{"compound": "Mn2NCr3O8", "space_group": "R-3m", "system": "neutral O vacancy, O-rich", "method": "ML-r²SCAN+U", "E_f [eV]": 4.64}
{"compound": "cubic Ac3AsS3", "space_group": "P213", "system": "neutral S vacancy, S-rich", "method": "ML-r²SCAN+rVV10", "E_f [eV]": 4.74}
{"compound": "orthorhombic V10Si3Ni9Sb6Pd2", "space_group": "Cmmm", "system": "neutral Si vacancy, Si-rich", "method": "ML-DFT-r2SCAN", "E_f [eV]": 3.04}
{"compound": "trigonal Al2Zr4C5", "space_group": "P-3m1", "system": "neutral C vacancy, C-rich", "method": "ML-DFT-r2SCAN", "E_f [eV]": 1.06}
{"compound": "trigonal VZr6N", "space_group": "P-31c", "system": "neutral N vacancy, N-rich", "method": "ML-DFT-r2SCAN", "E_f [eV]": 4.23}
{"compound": "triclinic Ga4Ba3O9", "space_group": "P-1", "system": "neutral O vacancy, O-rich", "method": "ML-DFT-r2SCAN", "E_f [eV]": 4.10}
{"compound": "cubic TaNbSb", "space_group": "F-43m", "system": "neutral Nb vacancy, Nb-rich", "method": "ML-DFT-r2SCAN", "E_f [eV]": 0.56}
{"compound": "monoclinic TiZnY2O6", "space_group": "P2", "system": "neutral O vacancy, O-rich", "method": "ML-DFT-r2SCAN", "E_f [eV]": 5.53}
{"compound": "orthorhombic Mn4La3BaO12", "space_group": "Pmm2", "system": "neutral Ba vacancy, Ba-rich", "method": "ML-r²SCAN+U", "E_f [eV]": 6.30}
{"compound": "tetragonal Pb4SrSe5", "space_group": "P4/mmm", "system": "neutral Pb vacancy, Pb-rich", "method": "ML-DFT-r2SCAN", "E_f [eV]": 2.09}
{"compound": "monoclinic OsAsTe", "space_group": "P21/c", "system": "neutral As vacancy, As-rich", "method": "ML-r²SCAN+rVV10", "E_f [eV]": 3.82}
{"compound": "tetragonal Ca5Sb3", "space_group": "I4/mcm", "system": "neutral Ca vacancy, Ca-rich", "method": "ML-DFT-r2SCAN", "E_f [eV]": 1.21}
{"compound": "hexagonal AuZn2Na3O3", "space_group": "P-62m", "system": "neutral O vacancy, O-rich", "method": "ML-DFT-r2SCAN", "E_f [eV]": 3.94}
{"compound": "tetragonal Ag2La2Ca", "space_group": "P4/mbm", "system": "neutral Ag vacancy, Ag-rich", "method": "ML-DFT-r2SCAN", "E_f [eV]": 0.97}
{"compound": "SrPdWO6", "space_group": "P312", "system": "neutral O vacancy, O-rich", "method": "ML-DFT-r2SCAN", "E_f [eV]": 2.02}
{"compound": "cubic Mn2Pm2O7", "space_group": "Fd-3m", "system": "neutral O vacancy, O-rich", "method": "ML-DFT-r2SCAN", "E_f [eV]": 3.06}
{"compound": "orthorhombic Ge2As2Se5", "space_group": "P212121", "system": "neutral Se vacancy, Se-rich", "method": "ML-r²SCAN+rVV10", "E_f [eV]": 1.27}
{"compound": "Hf2Ni3Cu2", "space_group": "C2/m", "system": "neutral Cu vacancy, Cu-rich", "method": "ML-DFT-r2SCAN", "E_f [eV]": 1.30}
{"compound": "tetragonal ZnSr2Ge2SeS6", "space_group": "P-421m", "system": "neutral Zn vacancy, Zn-rich", "method": "ML-DFT-r2SCAN", "E_f [eV]": 3.61}
{"compound": "tetragonal ordered Mg0.25Zn0.75Ni", "space_group": "I4/mmm", "system": "neutral Ni vacancy, Ni-rich", "method": "ML-DFT-r2SCAN", "E_f [eV]": 0.88}
{"compound": "NaSr3GaSbAsS2", "space_group": "P21/c", "system": "neutral S vacancy, S-rich", "method": "ML-r²SCAN+rVV10", "E_f [eV]": 5.26}
{"compound": "rhombohedral ScZn2LiS4", "space_group": "R3m", "system": "neutral Sc vacancy, Sc-rich", "method": "ML-r²SCAN+rVV10", "E_f [eV]": 8.66}
{"compound": "trigonal AlTiGeO8As", "space_group": "P31", "system": "neutral O vacancy, O-rich", "method": "ML-DFT-HSE06", "E_f [eV]": 2.40}
{"compound": "Cr2P3", "space_group": "C2/m", "system": "neutral P vacancy, P-rich", "method": "ML-DFT-r2SCAN", "E_f [eV]": 2.14}